Ni₄Al₅S in #139 by ML-DFT-r2SCAN => minimum unscreened plasma frequency 3.1 eV
Sr2OTh2 in C2/m by ML-DFT-r2SCAN => minimum unscreened plasma frequency 1.4 eV